Estimated by a model fitted to DFT

formula; theory; interface separation energy [J/m2]
film of NbAs(101) [I4_1md] on Pa(110) [I4/mmm]; surrogate r2SCAN+rVV10; 3.31